Compound  Space group  Theory  Result
Pd4Ag4Sc3  Immm  ML-DFT (r2SCAN)  mean atomic volume 17 Å³ per atom
MoRh2O6  P-31m  ML-DFT (r2SCAN)  mean atomic volume 10 Å³ per atom
ScTaB2  Amm2  ML-DFT (r2SCAN)  VLT (10 nm film) 29 %
PdCs2F4  Imma  ML-DFT (r2SCAN)  predicted minimum direct band gap with spin-orbit coupling 2.0 eV